junction between Bi₀.₅Y₀.₅ScO₃ and LaScO₃ grown on La₀.₅Bi₀.₅Al₀.₅Sc₀.₅O₃(001); an ML model of a dielectric-dependent hybrid+SOC (remark: this method failed a lab check); valence-band offset (first layer minus the second layer): 1.0 eV
β-Al0.5In0.5GaO3/β-AlIn0.25Ga0.75O3 on β-Ga2O3(010); an ML model of a dielectric-dependent hybrid+SOC (remark: this method failed a lab check); valence-band offset (first layer minus the second layer): 0.3 eV
junction between LaScO₃ and LaLu₀.₂₅Sc₀.₇₅O₃ grown on BaSn₀.₂₅Ti₀.₇₅O₃(001); an ML model of a dielectric-dependent hybrid+SOC (remark: this method failed a lab check); valence-band offset (first layer minus the second layer): -0.2 eV
junction between KSb₀.₂₅Nb₀.₇₅O₃ and KTaO₃ grown on SrTiO₃(001); an ML model of a dielectric-dependent hybrid+SOC (remark: this method failed a lab check); valence-band offset (first layer minus the second layer): 0.0 eV
PbZr0.5Sn0.5O3/Ca0.5Pb0.5Zr0.5Hf0.5O3 on BaSnO3(001); an ML model of a dielectric-dependent hybrid+SOC (remark: this method failed a lab check); valence-band offset (first layer minus the second layer): -0.3 eV
junction between KTaO₃ and PbSnO₃ grown on GdScO₃(001); an ML model of a dielectric-dependent hybrid+SOC (remark: this method failed a lab check); valence-band offset (first layer minus the second layer): -0.6 eV
β-AlGaO3/β-Al0.75In0.5Ga0.75O3 on β-Al1.5In0.25Ga0.25O3(010); an ML model of a dielectric-dependent hybrid+SOC (remark: this method failed a lab check); valence-band offset (first layer minus the second layer): -0.1 eV
junction between Ba₀.₅Sr₀.₅Sn₀.₂₅Ge₀.₇₅O₃ and PbHfO₃ grown on LaInO₃(001); an ML model of a dielectric-dependent hybrid+SOC (remark: this method failed a lab check); valence-band offset (first layer minus the second layer): -0.6 eV